Estimates, from a fitted model

# ML-estimated highest phonon frequency [wavenumbers]; ML-estimated volume per atom V₀ [Å³]; ML-estimated formation enthalpy [eV/atom]
Al0.2Si0.8H0.019O1.984 (P42/mnm) 1112, 9.6, -3.12
LiEuF4 484, 12.2, -3.86
BiO 391, 18.0, -1.03
In5C3N (P63/mmc) 850, 16.2, 0.38
Sr2MnGe2S7 456, 24, -1.27
Sm0.98Tb0.02SeCl 236, 25, -2.36
PrSm4VTe2O8 655, 17.1, -3.16
SbSe3 255, 28, -0.16
KZr2FeS6 (P21/m) 398, 24, -1.52
NaAlS2 479, 22, -1.47
Ni2PHO5 (P-1) 2468, 9.9, -1.78
Zr5SiS2 (I4/mcm) 402, 18.7, -1.29
NaNd0.3Y0.7S2 279, 23, -2.10
BiO0.1Se0.9I 289, 32, -0.39
Ta3Zn2Cd10P3O24 978, 12.9, -2.09
NdTeCl (P4/nmm) 211, 27, -2.10